Surrogate-model predictions

I4/mcm Pt3Ge(211) on Fm-3m Cu(100) by ML-estimated r²SCAN+rVV10 -> work of separation W_sep 3.43 J/m²
Y₅Ge₃ (101̄0)/TiSb₂ (101) interface by ML-estimated r²SCAN+rVV10 -> work of separation W_sep 2.54 J/m²
AuSn₄ (010)/SrHg (100) interface by ML-estimated r²SCAN+rVV10 -> work of separation W_sep 1.85 J/m²
Cu₂SnTe₃ (101)/CoPt (100) interface by ML-estimated r²SCAN+rVV10 -> work of separation W_sep 2.55 J/m²
Pm-3m YbHg(100) on Fm-3m TiN(100) by ML-estimated r²SCAN+rVV10 -> work of separation W_sep 1.48 J/m²
Cmcm ScGe2(010) on C2/c Cu6Sn5(001) by ML-estimated r²SCAN+rVV10 -> work of separation W_sep 2.03 J/m²
FeNi₃ (110)/RhTe (101̄0) interface by ML-estimated r²SCAN+rVV10 -> work of separation W_sep 2.4 J/m²
TiRu (110)/Pd (100) interface by ML-estimated r²SCAN+rVV10 -> work of separation W_sep 4.95 J/m²
I4/mmm NbPd3(001) on Fm-3m Ag(110) by ML-estimated r²SCAN+rVV10 -> work of separation W_sep 3.08 J/m²
Ti₂AlN (0001)/YZn (100) interface by ML-estimated r²SCAN+rVV10 -> work of separation W_sep 3.7 J/m²
Nb₃Te (111)/MnTe (0001) interface by ML-estimated r²SCAN+rVV10 (remark: this method failed a lab check: work of separation) -> work of separation W_sep 1.83 J/m²
Cmcm LaRh(010) on Fdd2 Sr3As4(110) by ML-estimated r²SCAN+rVV10 (remark: this method failed a lab check: work of separation) -> work of separation W_sep 1.23 J/m²
hexagonal La (0001)/Ga (001) interface by ML-estimated r²SCAN+rVV10 -> work of separation W_sep 2.5 J/m²
SrHg (100)/ZrGe₂ (001) interface by ML-estimated r²SCAN+rVV10 -> work of separation W_sep 1.69 J/m²
PdCu₃ (110)/TiTc (100) interface by ML-estimated r²SCAN+rVV10 -> work of separation W_sep 3.82 J/m²
Ta₃B₂ (111)/Nb₃B₂ (111) interface by ML-estimated r²SCAN+rVV10 -> work of separation W_sep 7.32 J/m²
Ti₂GaC (0001)/Sc₅Si₃ (0001) interface by ML-estimated r²SCAN+rVV10 -> work of separation W_sep 3.69 J/m²
Pb(111) on O-ended PtCoO2(01−11) (delafossite structure) by ML-estimated r²SCAN+rVV10 (remark: this method has passed no lab check, and failed one on pairs that react) -> work of separation W_sep 1.65 J/m²
Ba (110) on MoB₂ (101̄4) (rhombohedral MoB₂ structure) by ML-estimated r²SCAN+rVV10 (remark: this method has passed no lab check, and failed one on pairs that react) -> work of separation W_sep 2.11 J/m²
Nb₂GaC (0001)/Nb₃Sn (110) interface by ML-estimated r²SCAN+rVV10 -> work of separation W_sep 4.6 J/m²
trigonal SiO₂ (101̄0)/Lu₂Sn₂O₇ (110) interface by ML-estimated r²SCAN+rVV10 -> work of separation W_sep 2.12 J/m²
GaBO₃ (101̄4)/GeS (100) interface by ML-estimated r²SCAN+rVV10 -> work of separation W_sep 0.45 J/m²
Pb₂ZrTiO₆ (110) [perovskite (100)]/MgAl₂O₄ (100) interface by ML-estimated r²SCAN+rVV10 -> work of separation W_sep 2.41 J/m²
Pt (001) on YTaO₄ (010) (M′-fergusonite structure) by ML-estimated r²SCAN+rVV10 (remark: this method failed a lab check: a work of adhesion's change between two substrates) -> work of separation W_sep 0.85 J/m²
Na (111)/NdHg (110) interface by ML-estimated r²SCAN+rVV10 -> work of separation W_sep 0.87 J/m²
Fdd2 Y3Ge5(001) on Pm-3m RuAl(100) by ML-estimated r²SCAN+rVV10 -> work of separation W_sep 5.53 J/m²
R-3m TlSbTe2(01-12) on R-3m CuRhO2(01-12) by ML-estimated r²SCAN+rVV10 -> work of separation W_sep 0.95 J/m²
MgF₂ (110)/BaSiF₆ (112̄0) interface by ML-estimated r²SCAN+rVV10 -> work of separation W_sep 0.39 J/m²
P4/mmm MnPd(001) on P63/mmc Pt2B(0001) by ML-estimated r²SCAN+rVV10 -> work of separation W_sep 3.81 J/m²
Pm-3m ErMg(100) on I4/mmm Pt2Si(101) by ML-estimated r²SCAN+rVV10 -> work of separation W_sep 3.89 J/m²
LiGa (100)/MgPd (110) interface by ML-estimated r²SCAN+rVV10 -> work of separation W_sep 1.86 J/m²
P-3m1 Ta2C(10-10) on P4/mmm NbIr(101) by ML-estimated r²SCAN+rVV10 -> work of separation W_sep 5.35 J/m²